{"formula": "LaSbS", "sg": "P4/nmm", "case": "(102) slab", "xc": "ML-r2SCAN+rVV10", "surface formation energy [J m⁻²]": 0.8}
{"formula": "La2Al2B3Ir3C", "sg": "Fmmm", "xc": "ML-r²SCAN", "ΔE_f [eV atom⁻¹]": -0.7}
{"formula": "Na3SbTe6As2", "sg": "P-1", "xc": "ML-r2SCAN+rVV10", "remark": "without LO-TO splitting", "top zone-centre optical mode [cm-1]": 215}
{"formula": "FeNa3S3", "sg": "Cmce", "case": "at 300 K", "xc": "ML-r2SCAN+rVV10", "phonon thermal conductivity of the isotopically pure crystal [W/mK]": 1.1}
{"formula": "RhMo2Nb3", "sg": "P4/mmm", "case": "(110) slab", "xc": "ML-r²SCAN", "vacuum work function [eV]": 4.4}
{"formula": "Ga15Fe5Au12O48", "sg": "P21212", "xc": "ML-r²SCAN", "total (electronic + ionic) dielectric constant": 13}
{"formula": "a-La0.7Hf0.3O1.41N0.16/GaN insulator-semiconductor interface", "xc": "ML-r2SCAN with hybrid band edges", "remark": "a learned potential made the glass; this method failed a lab check", "CBO (La0.7Hf0.3O1.41N0.16 relative to GaN) [eV]": 1.6}
{"formula": "a-As24Ge26Te50", "xc": "an ML model of a learned potential", "density [g/cc]": 5.2}